| Compound | Space group | Case | Theory | Remark | Result |
|---|---|---|---|---|---|
| Mn12B2P3Rh3 | I-4 | - | ML-DFT-r2SCAN | - | mean linear thermal expansion at 300 K 13.1 ppm/K |
| Ta2Zr4C5 | C2/m, no. 12 | Ta/Zr site exchange, charge: 0 | ML-DFT-r2SCAN | - | energy to exchange two nearby atoms 0.20 eV |
| Nb12N13 | P63/m, no. 176 | - | ML-DFT-r2SCAN | - | bulk modulus 298 GPa |
| interface between TaB2 and AlGaAs2(110) | - | - | ML-DFT-r2SCAN | - | interface energy 1.32 J/m² |
| monolayer WSSe (S side down)/Rh(111) | - | - | ML-r2SCAN+rVV10 | - | unrelaxed work of separation 1.43 J/m² |
| Lu2CuGe2N5 | C2/m, no. 12 | - | ML-DFT-r2SCAN | - | predicted band gap 0.86 eV |
| interface between Yb3Ge5 and Si(001) | - | - | ML-r2SCAN with HSE06 band edges | this method failed a lab check | electron barrier 0.15 eV |
| AlFeCu2O4 | Pmn21, no. 31 | - | ML-DFT-r2SCAN | - | bulk modulus 144 GPa |
| Bi3SbTe6 | R-3m, no. 166 | C atom occupying a Te lattice site, in the growth that favours it most | ML-r2SCAN+rVV10 with HSE06 band edges | further charges may be stable | formation energy with Fermi level in mid gap 4.06 eV |
| In0.875Ga0.125As0.1875P0.8125/Mg0.75Hg0.25Se interface, (001) orientation, at the in-plane lattice constant of InP | - | - | ML-HSE06 with spin–orbit coupling | this method failed a lab check | electron barrier from the first layer into the second 0.16 eV |
| Mg2Sc(100) surface | Fd-3m, no. 227 | - | ML-DFT-r2SCAN | - | work function 3.46 eV |
| SrCaLa8Fe2 | P21/m | - | ML-DFT-PBEsol | - | shear modulus 11.3 GPa |